| Crystal | Symmetry | Theory | K/μ |
|---|---|---|---|
| orthorhombic Ag4Mg2Sn | Immm | ML-r²SCAN | 3.26 |
| orthorhombic AlCo2Pr2 | Immm | ML-r²SCAN | 3.13 |
| orthorhombic Ac2CaH8 | Immm | ML-r²SCAN | 1.55 |
| monoclinic Bi3Fe4O15PtSi2 | P2_1/m | ML-r2SCAN+U | 2.10 |
| RhAs | P63/mmc | ML-r²SCAN | 2.99 |
| Pt3As2 | Cmcm | ML-r²SCAN | 3.94 |
| hexagonal Fe2Ru | P6_3/mmc | ML-r²SCAN | 2.14 |
| hexagonal IrMnNbNi | P-62m | ML-r²SCAN | 2.22 |
| monoclinic Au4Ba3La | Pm | ML-r²SCAN | 2.62 |
| orthorhombic Ge3IrNb2Sc3 | Amm2 | ML-r²SCAN | 1.82 |
| NaTh3Mo3RuO15 | P-4m2 | ML-r2SCAN+U | 2.25 |
| monoclinic Ac14H14N2Na2O5 | Pc | ML-r2SCAN+rVV10 | 1.92 |
| Cs2O | R-3m | ML-r2SCAN+rVV10 | 2.79 |
| cubic NiRuSeZn | F-43m | ML-r²SCAN | 3.54 |
| tetragonal AgCa2Ni3Sb4 | P-4m2 | ML-r²SCAN | 3.46 |
| hexagonal CCoHf | P-62m | ML-r²SCAN | 1.72 |